Machine-learning estimates, not calculations

ML-predicted r2SCAN+rVV10 gives Cmce Ba2PdF6(100) on Fm-3m MgO(100) a work of separation per unit area of 0.8 J/m².